Estimates for ideal, clean interfaces

- tetragonal SrMoO₄ (001) covered by orthorhombic InPO₄ (011): ML-predicted r²SCAN+rVV10 interfacial work of separation 1.22 J/m^2